- Ga<sub>3</sub>TlRb<sub>2</sub>S<sub>12</sub>N<sub>12</sub> (space group P6<sub>3</sub>/mmc, hexagonal): ML-r2SCAN bulk elastic modulus 25.2 GPa